Ba2InF7 in C2/c | ML-r²SCAN shifted to the HSE06 gap | n(0) 1.525
Mn3PtO8 in R-3m, at 300 K | ML-r²SCAN+U+rVV10 | median lifetime of the phonons responsible for heat conduction 30.0 ps
MnZrSe3 in P21/m, at 300 K | ML-r²SCAN+rVV10 | median group velocity of heat-carrying phonons 2.08 km/s
RhLiF$_{6}$ in R$\bar{3}$, no. 148 | ML-HSE06 | RI 1.666